ML estimates for materials that may not exist (not simulated directly):

Q: What does ML-r²SCAN+rVV10 give for Pd(111)/B-terminated HfB2(0001) (aluminium diboride type) (remark: this method failed a lab check)?
A: The ideal work of separation is 4.65 J m-2.

Q: What does ML-r²SCAN with HSE06's shift give for glassy In-W-O (cation ratio In:W = 74:26) (remark: a learned potential made the glass; this method failed a lab check)?
A: The estimated Tauc band gap is 3.42 eV.

Task: estimate the ML-HSE06 with spin–orbit coupling result for the In0.0625Al0.625Ga0.3125N–Ga0.9375Al0.0625N heterointerface, strained to AlN (0001) (remark: this method failed a lab check).
Answer: hole barrier from In0.0625Al0.625Ga0.3125N into Al0.0625Ga0.9375N -0.37 eV

Q: What does ML-r²SCAN+rVV10 with HSE06 band edges give for monolayer BiOCl on Sn(101) (remark: this method failed a lab check)?
A: The Φ_Bn is -0.25 eV.